Approximate values from a learned model for materials that may not exist (not simulated directly):

When As3Cu3Sb2Zr [R3m] is calculated with ML-HSE06, the predicted energy gap is 0.00 eV.
We ran ML-r²SCAN on V2B3 on BAs(001) and found that its interface energy is 2.17 J/m^2.
We ran ML-r²SCAN on the Al(Br) alloy at 800 K and found that its intergranular segregation free energy is -1.60 eV.
When a (001)-oriented surface of GaS2Y4 [Cmcm] is calculated with ML-r2SCAN+rVV10, the γ_surf is 1.26 J/m^2.
We ran ML-r²SCAN on a (110)-oriented surface of CuLa2S5Sb [Ima2] (from the bulk band edges) and found that its ionization potential (IP) is 5.31 eV.
When CrGa8HfNiSc [P4_2/mcm] is calculated with ML-r²SCAN, the plasma frequency is 3.87 eV.
When amorphous Hf62Ba21Si17 oxide is calculated with ML-r2SCAN+rVV10 (remark: a learned potential made the glass), the formation energy is -3.54 eV atom⁻¹.
When the (010) surface of AlCuSiO5 [Pnma] is calculated with ML-r²SCAN, the ionization potential (IP) is 7.96 eV.
When ErGeNTh2V [P4/nmm] is calculated with ML-r2SCAN+rVV10, the B0 is 106 GPa.
We ran ML-r²SCAN on Cu4GeZn2 [P2] and found that its E_f is 0.00 eV atom⁻¹.
When Al0.0625Ga0.9375As0.0625Sb0.9375/In0.9375Al0.0625As0.875P0.125 on InP(001) is calculated with ML-HSE06+SOC (remark: this method failed a lab check), the ΔEc (In0.9375Al0.0625As0.875P0.125 relative to Al0.0625Ga0.9375As0.0625Sb0.9375) is -0.87 eV.
We ran an ML model of a dielectric-dependent hybrid+SOC on a β-Al0.75In0.5Ga0.75O3/β-(AlxGa1−x)2O3 (x = 0.75) heterostructure on a (010) β-Ga2O3 substrate (remark: this method failed a lab check) and found that its ΔEc (β-Al1.5Ga0.5O3 relative to β-Al0.75In0.5Ga0.75O3) is 1.52 eV.